Neural-network predictions for possibly hypothetical materials (not simulated directly).

Formula; Symmetry; Functional; Cohesive energy [eV/atom]
Y3BiOF10; Pm; ML-DFT (r2SCAN); 5.70
SbBi3Se6; #11; ML-r²SCAN+rVV10; 3.03
Ru6Ga3Al; #162; ML-DFT (r2SCAN); 5.23
Ge5Zr2Rh3; F-43m; ML-DFT (r2SCAN); 5.33
Ti4Ir3Au2Y2; #69; ML-DFT (r2SCAN); 5.90
Sr2InNdAs; P21/m; ML-r²SCAN+rVV10; 3.66
BeSnRuF7; C2/c; ML-DFT (r2SCAN); 4.47
AlMn2Ni3; #123; ML-DFT (r2SCAN); 4.40
MnTa7C8; #1; ML-DFT (r2SCAN); 7.91
Y10Lu5Sn6Pb3; P-62m; ML-DFT (r2SCAN); 4.56
Co3CsO6; #12; ML-DFT (r2SCAN); 4.58
Cd3Ag4Sn9Ge8; Cm; ML-DFT (r2SCAN); 3.01
C10H19Br2O4P; P21; ML-r²SCAN+rVV10; 4.25
Zn6Pd5Ni; #65; ML-DFT (r2SCAN); 3.34
In4La5N9; #5; ML-DFT (r2SCAN); 4.88
Al2Mo5W; #115; ML-DFT (r2SCAN); 5.64
FePtLaSi2; #119; ML-DFT (r2SCAN); 5.56
HfV13O12; #129; ML-DFT (r2SCAN); 6.08
Os2In3Ca4Sr3N6; #65; ML-DFT (r2SCAN); 4.45
PaRbI6; #146; ML-r²SCAN+rVV10; 3.26
Nb2TaGe; Pm; ML-DFT (r2SCAN); 6.54
ScGd3O; #221; ML-DFT (r2SCAN); 4.96
Ru2Mo8Co3Ga8V2; #123; ML-DFT (r2SCAN); 4.67
GeCu2Zn9; I41/amd; ML-DFT (r2SCAN); 2.08
Ag9Mn2O8(NO3); P1; ML-DFT (r2SCAN); 3.49
Tl3NbYBrF9; #3; ML-r²SCAN+rVV10; 4.77
Rh3LaSi2; #191; ML-DFT (r2SCAN); 6.02
W6GaAl2Nb3N3; #71; ML-DFT (r2SCAN); 6.59
Zn3Cu3Ni3Pd3Se16; C2; ML-DFT (r2SCAN); 3.33
Ag6ZnY6Ca4; #150; ML-DFT (r2SCAN); 3.28
Ti6PtAg5; Immm; ML-DFT (r2SCAN); 4.11
MnSc2SeS3; P1; ML-r²SCAN+rVV10; 5.20